Surrogate-model predictions for possibly hypothetical materials

1. a-Fe60Al21B19: ML-r²SCAN (remark: a learned potential made the glass) energy of formation -0.05 eV/atom
2. non-crystalline Te58Ge31Se11: ML-r2SCAN+rVV10 (remark: a learned potential made the glass) energy of formation 0.02 eV/atom
3. non-crystalline Si64S27Se9: ML-r2SCAN+rVV10 (remark: a learned potential made the glass) energy of formation -0.18 eV/atom
4. amorphous Sn44Ge23Te33: ML-r2SCAN+rVV10 (remark: a learned potential made the glass) energy of formation 0.05 eV/atom
5. amorphous B38Si24Se38: ML-r2SCAN+rVV10 (remark: a learned potential made the glass) energy of formation -0.12 eV/atom
6. non-crystalline Te62S26Ge12: ML-r2SCAN+rVV10 (remark: a learned potential made the glass) energy of formation 0.01 eV/atom
7. non-crystalline ZrO2-La2O3 (molar ratio 77.3:22.7): ML-r2SCAN+rVV10 (remark: a learned potential made the glass) energy of formation -3.72 eV/atom
8. non-crystalline Ge39S35Si19Se7: ML-r2SCAN+rVV10 (remark: a learned potential made the glass) energy of formation -0.21 eV/atom
9. non-crystalline HfO2-GeO2-BaO (molar ratio 65:28:7): ML-r2SCAN+rVV10 (remark: a learned potential made the glass) energy of formation -3.14 eV/atom
10. amorphous Ge37S51Te12: ML-r2SCAN+rVV10 (remark: a learned potential made the glass) energy of formation -0.20 eV/atom
11. amorphous Sc80Zr20 oxide: ML-r2SCAN+rVV10 (remark: a learned potential made the glass) energy of formation -3.76 eV/atom
12. amorphous Ge66Al34: ML-r²SCAN (remark: a learned potential made the glass) energy of formation 0.05 eV/atom